# Output of a DFT surrogate for materials that may not exist

compound & symmetry & system & theory & remark & result \\
\hline
TaN(100) (Fm$\bar{3}$m)/La$_{2}$Si$_{2}$O$_{7}$(001) (P2$_{1}$/c) stack & - & - & ML-r²SCAN+rVV10 with HSE06 band edges & this method failed a lab check & electron barrier 2.3 eV \\
radium tungsten oxide RaWO$_{4}$ & I4$_{1}$/a & oxygen vacancy & ML-HSE06 & further charges may be stable & transition level above valence band (0/-1) 5.9 eV \\
CuGaO$_{2}$ (copper gallium oxide) & P6$_{3}$/mmc & - & ML-r²SCAN, quasi-harmonic to first order & - & mean linear thermal expansion at 300 K by r2SCAN 7 10⁻⁶/K \\
cadmium indium bismuth oxide CdIn$_{39}$Bi$_{39}$O & I$\bar{4}$m2 & - & ML-r²SCAN+rVV10 & - & energy of formation -0.1 eV per atom \\
NaTePdBrCl$_{2}$ & P$\bar{1}$ & carriers: electrons & ML-HSE06 with spin-orbit coupling where it matters, over all directions & - & mean electron mass 0.7 electron masses \\
strontium calcium chromium oxide Sr$_{8}$Ca$_{7}$CrO$_{16}$ & P$\bar{1}$ & lanthanum-on-strontium substitution & ML-DD-RSH-CAM & further charges may be stable & transition level above valence band (+1/0) 4.4 eV \\
SiO$_{2}$/HfO$_{2}$ (amorphous, oxide dipole layer with Na/Nb = 75/25) & - & - & ML-r2SCAN & a learned potential made the glass; this method failed a lab check; the HfO2 is largely crystalline & threshold shift -1.37 V \\
Mg3Pt2CuIn3 & P-62m & - & ML-r2SCAN & - & predicted band gap 0.0 eV \\
TiAl(110) (P4/mmm) with a SrTe(100) (Fm$\bar{3}$m) overlayer & - & - & ML-r²SCAN+rVV10 & this method failed a lab check & work of separation 0.9 J/m² \\
HgF2·H2O & P21/c & - & ML-r²SCAN+rVV10 & - & predicted band gap 2.0 eV \\
YCuAl3 & I4mm & - & ML-r2SCAN & - & predicted band gap 0.0 eV \\
cesium holmium molybdenum sulfide Cs$_{2}$Ho$_{2}$Mo$_{3}$S$_{12}$ & P6$_{3}$/mmc & - & ML-r²SCAN+rVV10 & - & shear modulus 11 GPa \\
1L-phosphorene/TiN(110) interface & - & - & ML-r²SCAN+rVV10 & - & unrelaxed work of separation 2.0 J/m² \\
Hf$_{0.8}$Si$_{0.14}$Sr$_{0.06}$O$_{1.94}$ glass & - & - & ML-r2SCAN & a learned potential made the glass & static dielectric constant 16 \\
Ca$_{4}$SrGe$_{2}$N$_{6}$ & Cc & - & ML-r2SCAN & - & shear modulus 42 GPa \\
Ho2MoO3(SeO3)3 & P-1 & - & ML-r2SCAN & - & mean electron mass 9 electron masses \\
2L-ThTe$_{2}$I$_{2}$ & - & - & ML-r²SCAN+rVV10 & this method failed a lab check & work of separation 0.21 J/m² \\
Si$_{1-x}$Ge$_{x}$ (x = 0.96875)–Al$_{0.5}$Ga$_{0.5}$As$_{0.8125}$Sb$_{0.1875}$ heterointerface on a (001) GaAs substrate & - & - & ML-HSE06+SOC & this method failed a lab check & hole barrier from the first layer into the second 0.5 eV \\
amorphous Si61W39 oxide & - & - & ML-r²SCAN+rVV10 & a learned potential made the glass & Young's modulus 46 GPa \\
Sr-doped Ag at 700 K & - & - & ML-r2SCAN & - & free energy of segregation to grain boundaries -0.9 eV \\
Si$_{1-x}$Ge$_{x}$ (x = 0.65625)–Zn$_{0.125}$Mg$_{0.875}$S$_{0.875}$Se$_{0.125}$ heterointerface on a (001) Ge substrate & - & - & ML-HSE06+SOC & this method failed a lab check & electron barrier from the first layer into the second 0.4 eV \\
copper gallium germanide Cu$_{14}$GaGe & Amm2 & - & ML-r2SCAN & - & predicted band gap 0.0 eV \\
Zn0.5Cd0.5Se/In0.1875Al0.8125As0.6875Sb0.3125 on GaAs0.375Sb0.625(001) & - & - & ML-HSE06+SOC & this method failed a lab check & electron barrier from the first layer into the second 0.8 eV \\
P-3m1 Hf2N2S(01-11) on P-4m2 AlInAs2(001) [zincblende (100)] & - & - & ML-r²SCAN+rVV10 & this method failed a lab check & work of separation 0.8 J/m² \\
Ca$_{6}$CrPd$_{9}$Ru$_{5}$ intermetallic & P3 & (11$\bar{2}$1) surface & ML-r2SCAN & - & work function 3.4 eV \\
B$_{0.6}$Ta$_{0.4}$O$_{1.9}$ on top of 4H-SiC & - & - & ML-r²SCAN with hybrid band edges & a learned potential made the glass; this method failed a lab check & electron barrier 0.9 eV \\
3C-SiC(001)–NbMnGe interface & - & - & ML-r²SCAN with HSE06 band edges & this method failed a lab check & electron barrier 0.4 eV \\
SiO$_{2}$/HfO$_{2}$ (amorphous, oxide dipole layer with Gd/Y = 75/25) & - & - & ML-r2SCAN & a learned potential made the glass; this method failed a lab check; the HfO2 is largely crystalline & threshold shift -0.44 V \\
AgZn2InS4 & I-42m & (100) surface & ML-r²SCAN+rVV10 & - & surface energy 0.8 J/m² \\
Sb-doped Mo at 500 K & - & - & ML-r2SCAN & - & free energy of segregation to grain boundaries -1.2 eV \\
2L-LuBiTe$_{3}$ & - & - & ML-r²SCAN+rVV10 & this method failed a lab check & work of separation 0.28 J/m² \\
amorphous SiO2/HfO2 with an oxide layer of 50% Ce and 50% Nb & - & - & ML-r2SCAN & a learned potential made the glass; this method failed a lab check; the HfO2 is largely crystalline & threshold shift -0.44 V \\